Crystal	Space group	Theory	Average sound velocity [km s⁻¹]
Al9Nb14Sc7	Immm	ML-r²SCAN	3.3
Be4Cu2La2Ca	P4/nmm	ML-r²SCAN	2.5